Estimated by a model fitted to DFT

With ML-predicted r2SCAN+rVV10, we obtain for the Bi$_{2}$In$_{4}$S$_{9}$(100) [P2$_{1}$/m]/CuAlSe$_{2}$(110) [I$\bar{4}$2d] interface a work of interfacial separation of 0.49 J m-2.
Calculations on the Ru$_{5}$Si$_{3}$(010) [Pbam]/Ca(100) [Fm$\bar{3}$m] interface with ML-predicted r2SCAN+rVV10 yield a work of interfacial separation of 2.82 J m-2.
Calculations on the LiGa(100) [Fd$\bar{3}$m]/BP(100) [F$\bar{4}$3m] interface with ML-predicted r2SCAN+rVV10 (remark: this method failed a lab check: work of separation) yield a work of interfacial separation of 2.48 J m-2.
With ML-predicted r2SCAN+rVV10, we obtain for BeAl$_{2}$O$_{4}$(101) (olivine type) covered by Co(0001) (remark: this method failed a lab check: a work of adhesion's change between two substrates) a work of separation (WoS) of 1.38 J m-2.
Calculations on Im-3m Na(110) on Cmcm FeAl6(111) with ML-predicted r2SCAN+rVV10 yield a work of interfacial separation of 1.04 J m-2.
With ML-predicted r2SCAN+rVV10, we obtain for the Ta$_{3}$S$_{2}$(010) [Aem2]/Pt(100) [Fm$\bar{3}$m] interface a work of interfacial separation of 1.76 J m-2.
Calculations on the Pd$_{2}$Si(11$\bar{2}$1) [P$\bar{6}$2m]/Zr(0001) [P6$_{3}$/mmc] interface with ML-predicted r2SCAN+rVV10 yield a work of interfacial separation of 3.8 J m-2.
Calculations on the NdHg(110) [Pm$\bar{3}$m]/Rb$_{2}$PtC$_{2}$(10$\bar{1}$0) [P$\bar{3}$m1] interface with ML-predicted r2SCAN+rVV10 (remark: this method failed a lab check: work of separation) yield a work of interfacial separation of 0.46 J m-2.
Calculations on the GaP(110) [F$\bar{4}$3m]/CdTe(110) [F$\bar{4}$3m] interface with ML-predicted r2SCAN+rVV10 yield a work of interfacial separation of 0.59 J m-2.
With ML-predicted r2SCAN+rVV10, we obtain for the Si(110) [Fd$\bar{3}$m]/PbSe(110) [Fm$\bar{3}$m] interface a work of interfacial separation of 1.13 J m-2.
With ML-predicted r2SCAN+rVV10, we obtain for the LuS(100) [Fm$\bar{3}$m]/CaGa$_{4}$O$_{7}$(110) [C2/c] interface (remark: this method failed a lab check: work of separation) a work of interfacial separation of 2.07 J m-2.
Calculations on the Gd$_{3}$NbO$_{7}$(100) [Cmcm]/CdF$_{2}$(110) [Fm$\bar{3}$m] interface with ML-predicted r2SCAN+rVV10 yield a work of interfacial separation of 1.71 J m-2.